# Machine-learning estimates for materials that may not exist (not simulated directly)

Li4HfTa8As2N4 in R-3m | ML-r2SCAN meta-GGA | bulk modulus: 160 GPa
V2TlAl6CsCO15 in C2/m, no. 12 | ML-r2SCAN meta-GGA | bulk modulus: 55 GPa